Approximate values from a learned model for known or invented materials.

With ML-r2SCAN with HSE06 band edges, we obtain for a P dopant on a C site ($\mathrm{P_{C}}$) in Ca$_2$TiSnC$_2$O$_{10}$ (#2) (remark: further charges may be stable) a donor level (0/+) above E$_v$ of 3.55 eV.
With ML-DFT (r2SCAN), we obtain for the neutral B vacancy ($\mathrm{V_{B}}$) in lanthanum rhodium boride (LaRh$_3$B$_2$) (#191) (B-rich regime) a defect formation energy of 0.42 eV.
Calculations on glassy Zn-Zr-O (cation ratio Zn:Zr = 65:35) with ML-r2SCAN+rVV10 (remark: a learned potential made the glass) yield a formation energy relative to the pure elements of -2.47 eV atom⁻¹.
Calculations on Fm-3m Co2MnSi(111) on P63/m Si3N4(0001) with ML-r2SCAN+rVV10 with HSE06 band edges (remark: this method failed a lab check) yield an n-type barrier height of 3.98 eV.
Calculations on Cd on the Ag site ($\mathrm{Cd_{Ag}}$) in silver cadmium gallium telluride (AgCd$_2$GaTe$_4$) (#121) with ML-r2SCAN+rVV10 with HSE06 band edges (remark: further charges may be stable) yield a donor level (0/+) above E$_v$ of 1.41 eV.
Calculations on Pb(111) on WC-ended W2C(110) (ζ-Fe2N structure) with ML-r2SCAN+rVV10 (remark: this method failed a lab check) yield a work of separation W$_{sep}$ of 1.96 J m-2.
With ML-DFT (r2SCAN), we obtain for thallium calcium fluoride (Tl$_2$CaF$_4$) (#139) an electron band mass of 0.56 m_e.
With ML-DFT (r2SCAN), we obtain for LuHg (Pm-3m) an estimated bandgap energy of 0.00 eV.
With ML-DFT (r2SCAN), we obtain for the (001) surface of yttrium germanide (Y$_2$Ge) (#139) a vacuum work function of 2.72 eV.
With ML-r2SCAN+rVV10, we obtain for the TiO$_2$(100) (rutile structure)/Be(0001) interface (remark: this method failed a lab check) a work of separation W$_{sep}$ of 0.96 J m-2.
Calculations on glassy copper-germanium-tellurium (21 at.% Cu, 14 at.% Ge and 65 at.% Te) with ML-r2SCAN+rVV10 (remark: a learned potential made the glass) yield a formation energy relative to the pure elements of 0.04 eV atom⁻¹.
With ML-r2SCAN on a learned potential's paths, we obtain for migration of the O vacancy in PoZrO$_4$ (#2) (ion charge: -2, path: the easiest) an E$_{mig}$ of 0.67 eV.
Calculations on the (100) surface of tin vanadium bromide (Sn$_2$VBr$_6$) (#14) with ML-r2SCAN+rVV10 yield an ionization potential of 5.50 eV.
Calculations on Li on Sr's site in SrBi6V4O20 (P-1) (in the growth that favours it most) with ML-r2SCAN with HSE06 band edges (remark: further charges may be stable) yield a formation energy with the Fermi level at midgap of 0.33 eV.
With ML-DFT (r2SCAN), we obtain for the Ba-Pt-In compound Ba$_3$PtIn (#12) a shear elastic modulus of 8.5 GPa.
With ML-DFT (r2SCAN), we obtain for Y$_6$BiP$_3$S$_2$ (#12) a shear elastic modulus of 56 GPa.
With ML-DFT (r2SCAN), we obtain for samarium yttrium nitride (Sm$_5$YN$_4$) (#166) (remark: 4f levels left out) an estimated bandgap energy of 0.00 eV.
Calculations on TaV3Mn4 (Pmmm) with ML-DFT (r2SCAN) yield an estimated bandgap energy of 0.00 eV.
Calculations on Co2 Dy1 Ga1 (Pmma, no. 51) with ML-DFT (r2SCAN) yield a resistivity ρ at 300 K of 57 μΩ·cm.
Calculations on melt-quenched amorphous iron-titanium-aluminum (76 at.% Fe, 14 at.% Ti and 10 at.% Al) with ML-DFT (r2SCAN) (remark: a learned potential made the glass; the modulus is about 15% above a fully relaxed glass's) yield a Young's modulus of 133 GPa.
With ML-r2SCANh, we obtain for RaHg3Ti4O12 (Im-3) an ion-clamped dielectric constant of 6.66.
With ML-hybrid DFT (HSE06), we obtain for a Cl dopant on an O site ($\mathrm{Cl_{O}}$) in RbOH·H$_2$O (#36) (remark: further charges may be stable) a donor level (0/+) above E$_v$ of 4.66 eV.
Calculations on amorphous Y34Se66 with ML-r2SCAN+rVV10 (remark: a learned potential made the glass) yield a formation energy relative to the pure elements of -1.65 eV atom⁻¹.
Calculations on MgZn2HgAs2P2 (P-1) with ML-r2SCAN, averaged at 300 K, over all directions yield a ⟨m$_h$*⟩ of 0.43 m_e.